Neural-network predictions for known or invented materials (not first-principles results).

Task: estimate the ML-r²SCAN result for Ba₉Ti₃Ni₃Sb₁₀P₁₂ (P3).
Answer: splitting of the top two valence bands 0.06 eV

Task: estimate the ML-r2SCAN+rVV10 result for K₃Ta₂Cu₃Si₁₁S₉ (Imm2).
Answer: splitting of the top two valence bands 0.03 eV

Q: What does ML-r2SCAN+rVV10 give for BaAl₂As₂ (P2₁/m)?
A: The splitting of the top two valence bands is 0.32 eV.

Q: What does ML-r2SCAN+rVV10 give for Mg₂P₂Se₆ (R3̄)?
A: The splitting of the top two valence bands is 0.11 eV.

Task: estimate the ML-r²SCAN result for Nb₂Co₂InSb (I4̄2d).
Answer: splitting of the top two valence bands 0.00 eV

Task: estimate the ML-r²SCAN result for Sc₂(SeO₄)₃ (R3̄).
Answer: splitting of the top two valence bands 0.00 eV

Task: estimate the ML-r2SCAN+rVV10 result for Rb₃Bi₂YS₆ (C2/m).
Answer: splitting of the top two valence bands 0.28 eV

Task: estimate the ML-r²SCAN result for HgZnSn₂As₄ (I4̄).
Answer: splitting of the top two valence bands 0.00 eV

Q: What does ML-r2SCAN+rVV10 give for Ca₅IBr₄F₅ (P4/n)?
A: The splitting of the top two valence bands is 0.01 eV.

Task: estimate the ML-r2SCAN+rVV10 result for Mg3Sc10Be2Se20 (Ima2).
Answer: splitting of the top two valence bands 0.00 eV

Task: estimate the ML-r2SCAN+rVV10 result for HgCdTe₂ (I4̄2d).
Answer: splitting of the top two valence bands 0.00 eV

Q: What does ML-r²SCAN give for K₄AgAlSn₂ (P4̄2m)?
A: The splitting of the top two valence bands is 0.09 eV.

Task: estimate the ML-r2SCAN+rVV10 result for Tl₃LiTh₂S₆ (C2/m).
Answer: splitting of the top two valence bands 0.59 eV

Task: estimate the ML-r²SCAN result for C₅HF₄N (Immm).
Answer: splitting of the top two valence bands 0.07 eV

Q: What does ML-r²SCAN give for CsCaAlF6 (Imma)?
A: The splitting of the top two valence bands is 0.00 eV.

Q: What does ML-r2SCAN+rVV10 give for RbNaHfTeO₆ (F4̄3m)?
A: The splitting of the top two valence bands is 0.00 eV.

Q: What does ML-r²SCAN give for NaNd₃SiGeS₉ (P6₃)?
A: The splitting of the top two valence bands is 0.00 eV.

Task: estimate the ML-r2SCAN+rVV10 result for CeGd3S8Cl8 (P21).
Answer: splitting of the top two valence bands 0.01 eV

Task: estimate the ML-r2SCAN+rVV10 result for RbTaH₂Cl₈ (P1̄).
Answer: splitting of the top two valence bands 0.01 eV

Q: What does ML-r2SCAN+rVV10 give for N2H3Br3 (P21/m)?
A: The splitting of the top two valence bands is 0.00 eV.

Q: What does ML-r²SCAN give for Ca₃Pb(ZrO₃)₄ (R32)?
A: The splitting of the top two valence bands is 0.81 eV.

Q: What does ML-r²SCAN give for BaSnF₆ (R3̄)?
A: The splitting of the top two valence bands is 0.00 eV.

Task: estimate the ML-r2SCAN+rVV10 result for TlBiO2 (C2/c).
Answer: splitting of the top two valence bands 0.73 eV

Q: What does ML-r2SCAN+rVV10 give for CsNaTiSe₃ (Cmcm)?
A: The splitting of the top two valence bands is 0.04 eV.

Task: estimate the ML-r2SCAN+rVV10 result for Na₂TlSbCl₆ (R3̄).
Answer: splitting of the top two valence bands 1.45 eV

Q: What does ML-r²SCAN give for CsRbBeF₄ (P2₁/m)?
A: The splitting of the top two valence bands is 0.00 eV.

Q: What does ML-r²SCAN give for Ca₁₀Cd₅Ge₆Ru₄O₃₅ (P4̄2₁m)?
A: The splitting of the top two valence bands is 0.01 eV.

Task: estimate the ML-r²SCAN result for SrHf(BO₃)₂ (C2/c).
Answer: splitting of the top two valence bands 0.12 eV

Q: What does ML-r2SCAN+rVV10 give for TlSmP₂Se₆ (P2₁)?
A: The splitting of the top two valence bands is 0.10 eV.

Q: What does ML-r²SCAN give for Li₃InRh₂O₆ (C2/m)?
A: The splitting of the top two valence bands is 0.04 eV.

Q: What does ML-r²SCAN give for Ge2SiSb3 (C2/m)?
A: The splitting of the top two valence bands is 0.25 eV.

Q: What does ML-r2SCAN+rVV10 give for Ca₃AlSb₃ (Pnma)?
A: The splitting of the top two valence bands is 0.00 eV.